Surrogate-model predictions

4H-SiC, single O atom replacing C paired with Nb on the Si sublattice at nearest-neighbour distance
functional: surrogate HSE06
charge-conserving binding energy for Nb_Si(+1) + O_C(+2) → Nb_Si–O_C(+3): -0.37 eV

h-BN [P63/mmc], Si on B's site next to Zn on B's site
functional: ML-estimated HSE06
neutral complex dissociation energy: 3.27 eV

bulk 2H-WSe2, Ta_W-Ta_W complex
functional: ML-predicted HSE06
binding energy at E_F = the conduction band's bottom: -0.56 eV

ferroelectric orthorhombic HfO2, extra, interstitial Mn atom beside Si replacing a Hf atom
functional: estimated HSE06
energy released by the reaction Si_Hf(0) + Mn_i(+3) → Si_Hf–Mn_i(+3): 1.72 eV

beta-Si3N4, Nb on Si's site next to interstitial K
functional: ML-estimated HSE06
remark: shallow levels aren't counted
transition level above valence band (0/-2): 4.82 eV

Si [Fd-3m], migration of interstitial Zr, diamond-cubic, charge +2
functional: ML-predicted HSE06
hopping barrier for long-range diffusion: 1.84 eV

zinc-blende ZnSe, As substituting for Zn and an interstitial K atom side by side
functional: surrogate HSE06
remark: shallow levels aren't counted
+2/+1 charge-state transition energy above the VBM: 1.21 eV

wurtzite GaN, nearest-neighbor pair of a Re_Ga substitution and a Mn_Ga substitution
functional: estimated HSE06
remark: shallow levels aren't counted
E_C − ε(+2/+1): 2.1 eV

monoclinic ZrO2 [P21/c], Mo_Zr substitutional defect immediately neighbouring an extra Fe atom between lattice sites
functional: ML-HSE06
binding energy (positive if they attract) (Mo_Zr(-1) + Fe_i(-1) → Mo_Zr–Fe_i(-2)): 0.56 eV

Hf0.5Zr0.5O2 in hafnia's polar orthorhombic form, with Hf and Zr in alternate (001) planes, Si on the Zr sublattice in the first coordination shell of substitutional P on the Hf site
functional: surrogate HSE06
fixed-charge binding energy (q = +2): 0.7 eV

rock-salt MgO, complex of N at an O site and a Co interstitial
functional: estimated HSE06
binding energy (attraction positive) for N_O(-1) + Co_i(0) → N_O–Co_i(-1): 0.44 eV

alpha-quartz SiO2 [P3221], Na_i interstitial paired with a sodium atom at an interstitial site
functional: ML-predicted HSE06
binding energy when E_F lies at mid-gap: -1.08 eV

bixbyite In2O3, 1NN complex of one Zr atom in place of a host In atom with a single Te atom replacing O
functional: ML-predicted HSE06
binding energy for Te_O(+6) + Zr_In(+1) → Te_O–Zr_In(+7): -1.53 eV

corundum (Al2O3), As on Al's site next to Ti on Al's site
functional: ML-predicted HSE06
binding energy (positive if they attract) (Fermi level at the conduction band's bottom): -0.22 eV

GaAs [F-43m], interstitial Ta atoms carrying total charge +2, zinc-blende
functional: ML-HSE06
migration energy: 1.91 eV

monoclinic Ga2O3, Ca on Ga's site next to Se on O's site
functional: surrogate HSE06
pair binding energy (Ca_Ga(-1) + Se_O(0) → Ca_Ga–Se_O(-1)): -0.15 eV